Estimates, from a fitted model

# ML-estimated volume per atom [Å³]; ML-estimated formation enthalpy [eV/atom]
NaFeAsP2O11 12.9 -1.93
Cu8Ge5B8C4S16 15.8 -0.26
Nb4MnH7 8.9 -0.25
Al2H7NO9 9.0 -1.54
intermetallic MgRh2 15.3 -0.26
Br9Rb3Sm2 36 -2.17
Ba4FeBr3O 34 -1.97
calcium gallium arsenide Ca3GaAs3 25 -1.10
AsH6Ru6BrO3 11.2 -0.51
Ca0.98BaSiPd0.02 33 -0.50
K2BaSi4O10 (space group No. 11) 15.3 -3.09
terbium bismuth oxide TbBiO3 15.3 -2.53
Li2Ti3Sb4O12 (space group Aea2) 13.4 -2.32
TmNiIr 16.2 -0.67
cesium aluminum antimonide Cs2AlSb2 41 -0.57
Rb2Li2Al2O5 13.4 -2.67
Gd2Cd2CuO12 13.6 -1.58
Cs3Ta2AsSe11 31 -0.83
lithium strontium nitride LiSrN 17.3 -0.60
TmPt3B 15.1 -0.91
sodium hafnium fluoride Na4HfF8 13.1 -3.48
cesium tin selenide Cs6Sn2Se7 41 -1.18
K2H4WO6 13.4 -1.69
neodymium magnesium arsenide NdMg2As2 24 -1.09